Machine-learned estimates follow: all values approximate what the named method would give, and none is a calculation or measurement. Some random noise has been added.

Question: For a substitutional Sb atom at the plane of contact between Pt₃Sn and Si(100) (remark: an idealized interface), what is the dopant segregation energy (positive if the dopant prefers the semiconductor interior to every interface site) in estimated r²SCAN? Answer: about -1.3 eV.
Property: Eb for neutral defects (> 0 is attractive); system: the Na_Zn–Zr_Zn pair in zinc-blende ZnS (F-43m); estimated HSE value: about 3.85 eV.
The estimated r²SCAN result for the segregation energy per atom (most stable interface position minus a position inside the semiconductor) of Pb on Si(111) with one Co atom in an interstitial position at the interface (remark: an idealized interface) is about -1.3 eV.
The value we adopt for the estimated HSE binding energy (positive if they attract) (between neutral defects) of W on Ti's site next to interstitial Au in rutile TiO2 (P42/mnm) is -0.2 eV.
Within estimated r²SCAN, the minimum segregation energy (interface minus semiconductor interior, at the most favourable site) for Al occupying one Si site at the interface between PtGe₂ and Si(110) (remark: an idealized interface) comes to about -1.36 eV.
With the estimated r²SCAN functional, the relaxed work of separation (impurity left on the energetically preferred surface) for the Be(0001)/KBr(110) boundary decorated with an amount of B equivalent to 1/3 ML (remark: not checked against measurements) works out to 0.1 J/m².
The short answer is that the estimated HSE binding energy (positive if they attract) (between neutral defects) for the cadmium–nickel complex (Cd_Y–Ni_i) in cubic yttria (Ia-3) is 4.5 eV.
What does estimated r²SCAN+rVV10 give for the relaxed film-substrate work of separation of Cr(110) on LaOBr(001) with Cr at an areal density of 11.6 nm^-2 where the two meet (remark: this method failed a lab check: a work of adhesion's change between two substrates)? about 0.9 J/m².
Using estimated HSE, we find that the complex binding energy (isolated defects minus complex) for neutral pair from neutral constituents for La(Si)-Mn(Ge) in zinc-blende Si0.5Ge0.5 (ordered mixed crystal) is 1.5 eV.
Using estimated r²SCAN, we find that the relaxed work of adhesion for La(111) deposited over 9.2 atoms of Si per square nanometre on Hf-ended HfB₂(0001) (remark: not checked against measurements) is about 3.3 J/m².
Estimated HSE E_bind (neutral defects, positive means attraction) for the Ni–P complex (Ni_{W}–P_{W}) in 2H-WSe2: 0.7 eV.
Evaluating the binding energy (positive if they attract) (between neutral defects) for Ru on Ge's site next to Sb on Si's site in zinc-blende SiGe (F-43m, an ordered alloy) with estimated HSE gives 1.2 eV.
The binding energy (positive if they attract) (between neutral defects) for Ag_Ge–Nb_Ge in germanium (Ge), according to estimated HSE, is 1.3 eV.
Going by estimated HSE, the E_bind for neutral defects (> 0 is attractive) for a pair made of nickel in an interstitial position and ruthenium in an interstitial position in diamond cubic Si (Fd-3m) should be 1.2 eV.
The estimated r²SCAN value of the relaxed separation energy per unit area for W(110) deposited over N at 9.4 atoms per nm² on Pd₂Si(101̄1) (remark: not checked against measurements) is 1.6 J/m².
Estimated r²SCAN puts the segregation energy per atom (most stable interface position minus a position inside the semiconductor) for the Sr/Si(111) interface with interstitial Pd (remark: an idealized interface) at -1.8 eV.
The estimated HSE data give the complex binding energy for neutral pair from neutral constituents (energy released on pairing) for the complex formed by the Mn interstitial and Au at the N position in sinoite (N2OSi2) as 3.56 eV.
